Estimates, from a fitted model

Columns: ML-estimated high-frequency dielectric constant; ML-estimated band-gap energy [eV]; ML-estimated characteristic Debye temperature [K]; ML-estimated highest phonon frequency [cm⁻¹]; ML-estimated bulk modulus [gigapascals]
CuI2: 6.9 1.48 134 184 17.6
LiNbGeS5 (Pnma): 7.0 1.77 282 500 30.1
Ba5La8Mn4O21: 4.27 2.77 332 643 104
PbZr0.59Ti0.41O3: 5.8 3.60 308 758 99
Cl1.98Cs0.02O7: 2.46 7.60 206 1383 10.4
Sr0.15Eu0.85S: 5.5 1.80 269 228 59
BaNa2SiO4: 2.78 5.61 399 922 71
MgSi0.9Sn0.1P2: 7.7 2.16 425 495 79
Sr3Co2Fe12HgO24: 4.83 1.79 414 760 132
Al0.1558Ga0.2542In0.03Fe0.56N (P63mc): 8.7 1.30 555 788 177
Cs3W2S2I3Cl8: 4.11 1.76 116 474 10.9
AsO8Te2Y: 4.04 4.09 322 870 63
Ir0.2Ru0.8O2: 14.6 0.48 518 743 283
YSi2F11: 1.84 11.17 366 827 37.8
SmCdAgS3: 6.6 2.22 233 289 61
TaBeClF10: 2.01 5.26 205 1056 12.7
Al0.3895Sn0.0205In0.03Ga0.56N: 4.72 3.84 677 772 191
Ge2Sb2S4Se: 11.3 1.51 226 342 32.4
Lu2Te3: 9.1 1.22 184 156 39.4
LiNbPb6SO13: 4.60 3.15 220 1025 47.2
Rb3Ge2Cl7 (P2_1/c): 2.98 3.82 168 319 12.9
Rb6Ge2O7: 2.63 4.36 230 728 38.0
Al0.64In0.13Ga0.1955Ni0.0345N: 4.58 3.81 694 807 184
HgRh2S4: 11.4 1.13 242 386 112